compound	symmetry	system	method	formation enthalpy [eV]
Ca8Zr5Ti3O24	Pm	neutral O vacancy, O-rich	ML-DFT (r2SCAN)	6.02
LaMgGa	No. 189	neutral La-site vacancy (V_La), La-rich	ML-DFT (r2SCAN)	3.16
Hf6AlCo	No. 187	neutral Hf-site vacancy (V_Hf), Hf-rich	ML-DFT (r2SCAN)	2.18
CuIn3P2Te2	P-4m2	neutral Cu vacancy, Cu-rich	ML-DFT (r2SCAN)	0.26
NiAs	Pnma	neutral Ni vacancy, Ni-rich	ML-DFT (r2SCAN)	0.79
K2Mg2HfO5	C2/m	neutral O vacancy, O-rich	ML-DFT (r2SCAN)	6.90
L12 Pt3Mg	-	neutral Pt-site vacancy (V_Pt), Pt-rich	ML-DFT (r2SCAN)	1.40
Ba4SnS5	I4/m	neutral Sn vacancy, Sn-rich	ML-DFT (r2SCAN)	2.12
Cu2Cr3HfS8	No. 53	neutral Hf-site vacancy (V_Hf), Hf-rich	ML-DFT (r2SCAN)	7.60
Al2CmN3	No. 36	neutral N-site vacancy (V_N), N-rich	ML-DFT (r2SCAN)	4.36
Sc6Bi5Se	C2/m	neutral Se vacancy, Se-rich	ML-r²SCAN+rVV10	4.80
LiCe4S5	No. 139	neutral Ce-site vacancy (V_Ce), Ce-rich	ML-DFT (r2SCAN)	2.06